Task: estimate the ML-HSE06 hybrid DFT result for the (100) surface of Mn2SiO5 (Imm2) (from the bulk band edges).
Answer: VBM depth below vacuum 7.58 eV

Q: What does ML-HSE06 hybrid DFT give for the (100) surface plane of strontium copper fluoride SrCuF₄ (I4/mcm) (from the bulk band edges)?
A: The VBM depth below vacuum is 9.28 eV.